Neural-network predictions (not first-principles results).

Li₂Ni(C₃H₂O₃N₃)₄·6H₂O (space group P1̄, No. 2) by ML-r2SCAN+rVV10 → formation energy per atom -0.73 eV/atom
cubic HoTl (110)/orthorhombic strontium carbonate (101) by ML-r2SCAN+rVV10 with HSE06 band edges (remark: this method failed a lab check; 4f levels left out) → n-SBH 1.14 eV
UAl₆Re₂Ni₂O₂₁ (space group I4̄2d, No. 122) by ML-r2SCAN → static dielectric constant κ 14.9
tin (100) on top of rock salt-structured lithium chloride (110) by ML-r2SCAN+rVV10 with HSE06 band edges → n-SBH 4.08 eV
AlAs₀.₁₈₇₅Sb₀.₈₁₂₅/aluminum arsenide heterostructure (substrate: InAs(001)) by ML-HSE06 + SOC (remark: this method failed a lab check) → conduction band offset of AlAs with respect to AlAs₀.₁₈₇₅Sb₀.₈₁₂₅ -0.52 eV
GdSbO₄(021) (space group C2/c, No. 15) by ML-r2SCAN → γ_surf 1.26 J m⁻²
LiDy₂Ag₃Se₅ (space group Cmcm, No. 63) by ML-r2SCAN → elastic shear modulus 25.9 GPa
amorphous Co50Si28Zr22 by ML-r2SCAN (remark: a learned potential made the glass) → mass per unit volume 7.07 g/cm^3
Cs₂MgSi₄Te₈ (space group I4̄2m, No. 121) by ML-r2SCAN → effective hole mass 2.90 m_e
YAgSnS₃ (space group P2₁/m, No. 11) by ML-r2SCAN+rVV10 → me* 0.61 m_e
LaInNGe (space group Pm, No. 6) by ML-r2SCAN → Drude plasma frequency 3.34 eV
Cmm2 V2MoO8(010) on P42/mnm CoF2(100) by ML-r2SCAN+rVV10 with HSE06 band edges → valence band offset of V₂MoO₈ with respect to CoF₂ 0.04 eV
largely disordered Tl3Zr on amorphous HfO2 by ML-r2SCAN (remark: a learned potential made the glass; this method failed a lab check) → effective work function of the metal on the dielectric 3.63 eV
a-Pr₀.₅B₀.₅O₁.₀₉N₀.₂₇ deposited on gallium nitride by ML-r2SCAN with hybrid band edges (remark: a learned potential made the glass; this method failed a lab check; 4f levels left out) → electron barrier height 2.12 eV
K₂Ag₂CeO₄ (space group C2/m, No. 12) by ML-r2SCAN → effective hole mass 3.8 m_e
lead (110)/1L-MoSSe (Se side down) contact by ML-r2SCAN+rVV10 → work of adhesion W_adh for rigid separation 0.42 J m⁻²